Within ML-r2SCAN+rVV10 with HSE06 band edges, Sr3P2O8 (01-12) covered by MoC (10-10) (remark: this method failed a lab check) is found to have a ΦBn of 4.01 eV.
Within ML-r2SCAN+rVV10 with HSE06 band edges, BaZnF4 (010) covered by MoP (10-10) (remark: this method failed a lab check) is found to have a ΦBn of 3.16 eV.
RbI (100) covered by PtAl (100), coincidence cell 2 was studied in ML-r2SCAN+rVV10 with HSE06 band edges (remark: this method failed a lab check), where its ΦBn equals 1.93 eV.
Within ML-r2SCAN+rVV10 with HSE06 band edges, PrScO3 (101) covered by MgPd (110) (remark: this method failed a lab check; 4f levels left out) is found to have a ΦBn of 2.32 eV.